ML-r²SCAN predicts that V₂CrPt₈ (C2/m) has an E_f of -0.44 eV atom⁻¹.
ML-r2SCAN+rVV10 gives BaAg₂TiS₄ (I222) a bulk modulus B0 of 45.9 GPa.
ML-r²SCAN predicts that the Al(Be) alloy at 400 K has a grain-boundary segregation free energy ΔG_seg of -0.39 eV.
ML-r²SCAN predicts that amorphous Ta75Nb25 oxide (remark: a learned potential made the glass) has a static dielectric constant of 20.5.
ML-HSE06 gives an antimony substitutional on selenium (Sb_{Se}) in KAuSe (Cmcm) (remark: further charges may be stable) a charge-state transition level (1-/0) referenced to the VBM of 1.47 eV.
ML-HSE06 gives a strontium substitutional on silver (Sr_{Ag}) in AgInS₂ (R3̄m) (remark: further charges may be stable) a charge-state transition level (0/1+) referenced to the VBM of 0.88 eV.
ML-r²SCAN predicts that the PdCu₃/3C-SiC(110) interface has an energy per unit interface area of 1.86 J m⁻².
ML-r2SCAN+rVV10 gives a-SiO₂-GeO₂-WO₃ (26 mol% GeO₂ and 9 mol% WO₃, balance SiO₂) (remark: a learned potential made the glass) an energy of formation from the elements of -2.56 eV atom⁻¹.
ML-r2SCAN with HSE06 band edges predicts that the LuB₂/α-Ga₂O₃(0001) interface (remark: this method failed a lab check) has an n-type Schottky barrier of -0.07 eV.
ML-r²SCAN predicts that KZr2TlCr2S8 (C2/m) has an electronic contribution to the dielectric constant of 7.33.
ML-r2SCAN+rVV10 with HSE06 band edges gives a Sb(0001) coating on Sr-terminated SrHfO₃(010) (orthorhombic perovskite type) an n-type Schottky barrier of 3.81 eV.
ML-r2SCAN with HSE06's shift gives a-Hf₀.₆₄Mg₀.₃₆OxNy (N/(N+O) = 0.17) (remark: a learned potential made the glass; this method failed a lab check) a predicted Tauc gap of 4.20 eV.